Rough figures, taken from calculations and perturbed at random.

We consider Ni diffusing interstitially in hafnium dioxide (Pca21, polar orthorhombic, charge state +2, unpaired electrons: 2), for which the approximate DFT-HSE06 migration barrier along [0 0 1] is 1.72 eV.
Result for the Al dopant occupying void site 2, surrounded by 1 Mo and 5 Si atoms, in the film of amorphous-Mo0.33Si0.67-on-Si contact sample 3, approximate HSE06 + spin-orbit coupling level, change in electron Schottky barrier height: -0.16 eV.
We report the approximate DFT-r2SCAN relative energy of the most stable configuration found at 3.79 Å separation (q = 0, closest pair set to zero) for the Li-Cl pair (LiZn–ClO) in wurtzite zinc(II) oxide (P63mc) as about 0.30 eV.
Checked the approximate r2SCAN+rVV10 with HSE06 band edges valence-band edge of the bottom layer above that of the top layer for the 2D heterostructure MoSSe/PtTeS (remark: this method failed a lab check: barrier for holes) and got -0.9 eV.
For the vacancy–solute binding energy (positive values indicate attraction) for diffusion of the Pd(Ag)-V(Ag) complex in elemental silver (Fm-3m, fcc), the approximate DFT-r2SCAN value is 0.0 eV.
If approximate DFT-r2SCAN is used for Mg3Nb on amorphous HfO2 (remark: a learned potential made the glass), the resulting work of separation W_sep without relaxation is about 1.92 J m-2.
Turning to Sc in place of Ga or In at the interface of In0.25Ga0.75N on GaN(0001) (2.85×10¹⁴ per cm²) (remark: a nearly equal site gives another shift), the approximate DFT-HSE06 dopant energy at the interface relative to that in bulk GaN amounts to about -0.12 eV.
Note that the approximate r2SCAN+rVV10 with HSE06 band edges conduction-band edge of the top layer above that of the bottom layer for the 2D heterostructure MoTeSe/GaS is about -1.0 eV.
For Ga migration by the vacancy mechanism in Au (Fm-3m, fcc, on Au's site, paired with a vacancy of Au), the monovacancy formation energy at the approximate DFT-r2SCAN level of theory is about 0.2 eV.
For an oxygen–aluminum divacancy (VO–VAl) in rhombohedral lanthanum aluminum oxide (remark: the host may rearrange around v_Al–v_O(+1)), we find the approximate DFT-HSE06 (+/-) level relative to the valence band maximum to be 1.0 eV.
